Machine-learning estimates, not calculations

Q: What does ML-predicted HSE06 give for the complex formed by a boron-for-aluminum substitution and a manganese-for-aluminum substitution in wurtzite AlN (remark: shallow levels aren't counted)?
A: The (2+/+) charge transition level above the VBM is 0.84 eV.

Q: What does ML-predicted HSE06 give for the complex formed by a substitutional arsenic dopant and a substitutional bismuth dopant in diamond (C) (remark: shallow levels aren't counted)?
A: The acceptor ionization energy (0/-) is 4.78 eV.

Task: estimate the estimated HSE06 result for the complex formed by a germanium-for-molybdenum substitution and a hafnium-for-molybdenum substitution in 2H-MoS$_2$ in P6$_3$/mmc, No. 194 (remark: shallow levels aren't counted).
Answer: (2-/3-) charge transition level above the VBM 1.2 eV

Task: estimate the ML-estimated HSE06 result for interstitial Cr next to interstitial Na in anatase TiO2 in I41/amd (remark: shallow levels aren't counted).
Answer: (3+/2+) charge transition level above the VBM 2.65 eV

Task: estimate the surrogate HSE06 result for the complex formed by a substitutional bismuth dopant and a manganese interstitial in diamond-cubic Ge in Fd$\bar{3}$m, No. 227 (remark: shallow levels aren't counted).
Answer: (2+/+) charge transition level above the VBM 0.35 eV

Q: What does ML-HSE06 give for the complex formed by a phosphorus-for-oxygen substitution and an yttrium-for-hafnium substitution in ordered Hf$_{0.5}$Zr$_{0.5}$O$_2$ in Pc, No. 7 (ordered alloy phase) (remark: shallow levels aren't counted)?
A: The (4+/2+) charge transition level above the VBM is 2.24 eV.

Task: estimate the ML-predicted HSE06 result for the complex formed by an antimony-for-carbon substitution and a hydrogen interstitial in 4H-SiC (remark: shallow levels aren't counted).
Answer: (2+/0) charge transition level above the VBM 1.29 eV

Task: estimate the ML-HSE06 result for Li on Ga's site next to interstitial Na in beta-Ga2O3 in C2/m (remark: shallow levels aren't counted).
Answer: acceptor ionization energy (0/-) 1.08 eV

Q: What does ML-predicted HSE06 give for the complex formed by a germanium-for-boron substitution and a tungsten-for-boron substitution in cubic BAs in F$\bar{4}$3m, No. 216 (remark: shallow levels aren't counted)?
A: The (+/0) charge transition level above the VBM is 1.68 eV.

Task: estimate the ML-HSE06 result for the complex formed by a substitutional germanium dopant and a substitutional platinum dopant in diamond cubic Si (remark: shallow levels aren't counted).
Answer: acceptor ionization energy (0/-) 0.93 eV

Task: estimate the ML-estimated HSE06 result for Si on O's site next to Te on O's site in Si2N2O in Cmc21 (remark: shallow levels aren't counted).
Answer: (3+/2+) charge transition level above the VBM 0.03 eV

Task: estimate the surrogate HSE06 result for the complex formed by a selenium-for-sulfur substitution and a silicon-for-sulfur substitution in 2H-WS$_2$ in P6$_3$/mmc, No. 194 (remark: shallow levels aren't counted).
Answer: acceptor ionization energy (0/-) 0.77 eV

Task: estimate the ML-estimated HSE06 result for the complex formed by a lanthanum-for-hafnium substitution and a rhenium-for-hafnium substitution in monoclinic HfO$_2$ in P2$_1$/c, No. 14 (remark: shallow levels aren't counted).
Answer: (+/0) charge transition level above the VBM 2.8 eV

Q: What does ML-estimated HSE06 give for the complex formed by a hafnium-for-yttrium substitution and a zinc-for-yttrium substitution in cubic Y$_2$O$_3$ (remark: shallow levels aren't counted)?
A: The (2+/+) charge transition level above the VBM is 0.62 eV.

Q: What does ML-predicted HSE06 give for the complex formed by a lithium-for-gallium substitution and a chlorine interstitial in hexagonal GaN (remark: shallow levels aren't counted)?
A: The (+/0) charge transition level above the VBM is 0.47 eV.

Task: estimate the ML-predicted HSE06 result for the complex formed by a beryllium-for-germanium substitution and a palladium-for-silicon substitution in zinc-blende Si$_{0.5}$Ge$_{0.5}$ in F$\bar{4}$3m, No. 216 (ordered alloy phase) (remark: shallow levels aren't counted).
Answer: acceptor ionization energy (0/-) 0.13 eV

Task: estimate the ML-HSE06 result for the complex formed by a chlorine-for-oxygen substitution and an iron interstitial in monoclinic ZrO$_2$ in P2$_1$/c, No. 14 (remark: shallow levels aren't counted).
Answer: (4+/3+) charge transition level above the VBM 1.42 eV

Task: estimate the surrogate HSE06 result for the complex formed by a copper-for-hafnium substitution and a native oxygen interstitial in hafnon (HfSiO$_4$) (remark: shallow levels aren't counted).
Answer: (+/0) charge transition level above the VBM 0.88 eV

Q: What does estimated HSE06 give for the complex formed by a zirconium-for-tin substitution and a tin vacancy in alpha-SnO in P4/nmm, No. 129 (remark: shallow levels aren't counted)?
A: The (-/2-) charge transition level above the VBM is 0.17 eV.

Task: estimate the ML-estimated HSE06 result for the complex formed by an iodine-for-nitrogen substitution and a potassium-for-boron substitution in hexagonal BN (remark: shallow levels aren't counted).
Answer: (-/2-) charge transition level above the VBM 5.09 eV

Q: What does ML-estimated HSE06 give for the complex formed by a gallium-for-oxygen substitution and a copper interstitial in α-Al$_2$O$_3$ (remark: shallow levels aren't counted)?
A: The (2+/+) charge transition level above the VBM is 3.15 eV.

Task: estimate the ML-predicted HSE06 result for the complex formed by a native arsenic interstitial and a nickel interstitial in zinc-blende AlAs (remark: shallow levels aren't counted).
Answer: (2+/+) charge transition level above the VBM 0.17 eV

Task: estimate the ML-estimated HSE06 result for the complex formed by a calcium-for-indium substitution and a strontium-for-indium substitution in cubic In$_2$O$_3$ (remark: shallow levels aren't counted).
Answer: acceptor ionization energy (0/-) 1.01 eV

Task: estimate the ML-predicted HSE06 result for the complex formed by an oxygen vacancy and a potassium interstitial in alpha-quartz SiO$_2$ in P3$_2$21, No. 154 (remark: shallow levels aren't counted).
Answer: (+/0) charge transition level above the VBM 6.05 eV